Predictions of a model fitted to DFT for known or invented materials (not first-principles results)

[ML-r²SCAN] SmPt2Zn3 in P6/mmm, no. 191: intraband plasma energy at the r2SCAN level = 5.65 eV
[ML-r²SCAN] NbAl2Si4Mo3 in R3m, no. 160: plasma frequency = 2.96 eV
[ML-r²SCAN] SrRhIrSi2 in I-4m2, no. 119: plasma frequency = 4.10 eV
[ML-r²SCAN] La2OsIr in P4/mmm, no. 123: plasma frequency = 5.00 eV
[ML-r²SCAN+rVV10] LaGa2P3 in Pc, no. 7: plasma frequency = 0.98 eV
[ML-r²SCAN] Rb3NaCd2F9 in P-3m1: plasma frequency = 0.76 eV
[ML-r²SCAN] Pa8TiS17 in C2/m, no. 12: plasma frequency = 0.50 eV
[ML-r²SCAN] TaZn2RuRh2 in I-4m2, no. 119: plasma frequency = 4.07 eV
[ML-r²SCAN] Ta3Sn2GePd6Ru4 in P-3c1, no. 165: plasma frequency = 2.79 eV
[ML-r²SCAN] LaEuAlAg in Pm-3m: plasma frequency = 2.97 eV
[ML-r²SCAN] Sc2Rh3AuZn4 in P-4m2, no. 115: plasma frequency = 4.11 eV
[ML-r²SCAN] ordered CaYMg1.75Cd0.25 in Pmn2_1, no. 31: plasma frequency = 2.44 eV